Estimated by a model fitted to DFT

{"compound": "ZrSe3(001)/AlInN2(100) [wurtzite (11-20)] interface", "method": "surrogate r²SCAN+rVV10", "separation work [J m-2]": 0.49}
{"compound": "AlB2-type YSi2(10-10)/Pd7Se4(010) interface", "method": "surrogate r²SCAN+rVV10", "separation work [J m-2]": 2.76}
{"compound": "Ga2Te5(121)/Th2N2Te(103) interface", "method": "surrogate r²SCAN+rVV10", "separation work [J m-2]": 0.83}
{"compound": "Pbam Ti9Se2(100) on Pm-3n Mo3Ge(110)", "method": "surrogate r²SCAN+rVV10", "separation work [J m-2]": 4.87}
{"compound": "Pm-3n Nb3Ge(110) on R-3m KBiS2(10-14)", "method": "surrogate r²SCAN+rVV10", "remark": "this method failed a lab check: work of separation", "separation work [J m-2]": 2.6}
{"compound": "NdS(100)/Th(100) interface", "method": "surrogate r²SCAN+rVV10", "separation work [J m-2]": 1.3}
{"compound": "Ca2Al2O5(010)/Na2Te(110) interface", "method": "surrogate r²SCAN+rVV10", "separation work [J m-2]": 1.12}
{"compound": "Pt(110)/Nb5B6(010) interface", "method": "surrogate r²SCAN+rVV10", "separation work [J m-2]": 5.84}